{"formula": "Ba₂La₄TiCr₂WO₁₅", "sg": "No. 2", "xc": "ML-r²SCAN+U", "shear modulus μ [GPa]": 73}
{"formula": "monolayer α-In2Se3 (octahedral In down) on Ag(111)", "xc": "ML-r²SCAN+rVV10 with HSE06 band edges", "remark": "this method failed a lab check", "Schottky barrier height for electrons [eV]": -0.55}
{"formula": "SrCrS2", "sg": "P-1", "case": "(101) surface", "xc": "ML-DFT (r2SCAN)", "ionization potential (IP) [eV]": 3.64}
{"formula": "amorphous Sb68As20S12", "xc": "ML-r²SCAN+rVV10", "remark": "a learned potential made the glass", "Young's modulus of elasticity [GPa]": 31.4}